Please note that all values here are machine-learned estimates of the indicated method's results, not actual calculations or measurements. Some random noise has been added.

For a system consisting of the S(i)–O(N) center in β-Si3N4 (P63/m, no. 176), the ML-HSE06 binding energy (positive if they attract) (between neutral defects) is about 3.3 eV.
The ML-HSE06 value of the binding energy (positive if they attract) (between neutral defects) for a defect pair of a substitutional Li dopant and a substitutional Be dopant (Li_Ge–Be_Ge) in diamond-cubic Ge (Fd-3m, #227) is 1.07 eV.
The ML-HSE06 result for the E_bind for neutral pair from neutral constituents (positive means attraction) of Au on a lattice site neighboring Te on a lattice site (Au(Ge)–Te(Ge)) in α-germanium is 1.9 eV.
Method: ML-r2SCAN; property: work of separation (relaxed separated slabs minus the joined interface, per unit area, with the impurity on its preferred side); structure: Ir(111) deposited over a sheet density of 2.5e14 Ti atoms per cm² on YTaO4(010) (remark: not checked against measurements); value: 1.0 J/m^2.
[ML-HSE06] The trapping energy (energy released when the neutral cluster binds one more neutral interstitial) for an interstitial Nb atom bound to the dopant-decorated vacancy Al3V in Ge is 2.82 eV.
Property: pairing energy for neutral defects (isolated defects minus complex); system: Pd on Ge's site next to interstitial Na in zinc-blende SiGe (F-43m, an ordered alloy); ML-HSE06 value: 1.3 eV.
Our ML-HSE06 estimate of the binding energy of the complex (energy cost of separating the pair) for neutral pair from neutral constituents for the copper interstitial complexed with the silver interstitial (Cu_i–Ag_i) in diamond-cubic germanium (Fd-3m) is 0.7 eV.
Method: ML-HSE06; property: binding energy (positive if they attract) (between neutral defects); structure: Ga on Ge's site next to interstitial Al in zinc-blende SiGe (F-43m, an ordered alloy); value: about 1.6 eV.
